# Properties predicted by machine learning (not first-principles results)

ML-r²SCAN+rVV10 with HSE06 band edges run on P-421c Pd4S(100) on Fddd Ag2TeO4(011) (remark: this method failed a lab check) finished: Schottky barrier to the conduction band = 0.04 eV
ML-r²SCAN on a learned potential's paths run on Ca7Ge3O2 (Cmmm, No. 65), Ge vacancy (Vac_Ge) diffusion, path: the easiest finished: migration energy barrier = 1.49 eV
ML-r²SCAN+rVV10 and HSE06 run on Cs10KRbPdI10 (P2/m, No. 10) finished: static dielectric constant ε_0 = 6.06
ML-r2SCAN run on PdSn4 on c-BN(001) finished: interface energy = 4.60 J/m2
ML-r2SCAN run on Y3Lu4ScH8O8 (Cm, No. 8) finished: incompressibility = 131 GPa
ML-r2SCAN run on Ca2InSn (P4/mmm, No. 123), (101) face finished: vacuum work function = 3.30 eV
ML-r2SCAN run on Y3Zn4Cu3SiPt4 (R-3, No. 148) finished: plasma frequency = 3.67 eV
ML-r2SCAN run on Er12Ir4CN3 (Cmcm, No. 63) finished: G = 52 GPa
ML-r²SCAN+rVV10 with HSE06 band edges run on Sb2TeSe2(0001) contacted by Al(100) (remark: this method failed a lab check) finished: Schottky barrier to the conduction band = -0.19 eV
ML-r2SCAN run on La2Ir6Ge (C2/m, No. 12) finished: plasma frequency = 2.82 eV
ML-r2SCAN run on Ba3PdAg2 (Pnma, No. 62) finished: incompressibility = 23.2 GPa
ML-r2SCAN run on Ba2CrO5 (I4mm) finished: electron band mass = 7.3 mₑ
ML-r2SCAN run on Nb5Mo4Ge (P4/mmm, No. 123) finished: formation energy per atom = -0.14 eV per atom
ML-r2SCAN run on Zr2IrAl3 (R-3m) finished: plasma frequency = 3.71 eV
ML-r2SCAN run on Ag4Al3Ge3O12(OH) (R3c, No. 161) finished: G = 20.4 GPa
ML-r2SCAN run on Sc4Pd2Zn5 (P2/m), (11-1) surface finished: vacuum work function = 3.73 eV
ML-r²SCAN with HSE06 band edges run on InAs(100) covered by Co (remark: this method failed a lab check) finished: Schottky barrier to the conduction band = -0.32 eV
ML-HSE06 run on C16H8F2N2O2 (P21/c, No. 14), (011) face, from the bulk band edges finished: E_vac − E_VBM = 6.32 eV
ML-r²SCAN+rVV10 run on C10H2N4O8Ba3 (C2/c, No. 15) finished: formation energy per atom = -1.18 eV per atom
ML-r2SCAN run on HfSnSe4 (P4122, No. 91) finished: G = 19.9 GPa
ML-r2SCAN run on amorphous Si52Te40La8 oxide (remark: a learned potential made the glass) finished: DC dielectric constant = 10.2
ML-r2SCAN run on SrCaZnSn (F-43m, No. 216) finished: effective hole mass = 0.152 mₑ
ML-r²SCAN+rVV10 run on Mg6Zn5Hg4Se15 (Cm, No. 8), (010) face finished: E_surf = 0.50 J/m2
ML-HSE06 run on SrZnOTe (P3m1, No. 156) finished: estimated E_g = 2.75 eV
ML-r2SCAN run on Y2NiRh4P3 (P-4m2, No. 115) finished: incompressibility = 179 GPa
ML-r2SCAN run on Sc2HfO5 (Cmcm) finished: electron band mass = 1.38 mₑ
an ML model of a learned potential run on amorphous AsTeSe (atomic ratio As:Te:Se = 16:42:42) finished: specific mass = 4.96 g/cm³
ML-r²SCAN with HSE06 band edges run on 3C-SiC(100) covered by HfMo2 (remark: this method failed a lab check) finished: Schottky barrier to the conduction band = 0.42 eV
ML-r²SCAN+rVV10 run on amorphous La–Si–Y–O–N (20.9 at.% La, 17.6 at.% Si, 2.5 at.% Y, 36.6 at.% O and 22.4 at.% N) (remark: a learned potential made the glass) finished: gravimetric density = 5.10 g/cm³
ML-PBEsol run on Mg3Ga4Si4 (Ibam, No. 72) finished: G = 21.9 GPa
ML-r2SCAN run on Cl2O5 (P21/c, No. 14) finished: effective hole mass = 5.9 mₑ
ML-r2SCAN run on BaLaMg4Al3Ni (P42/mnm, No. 136) finished: plasma frequency = 2.85 eV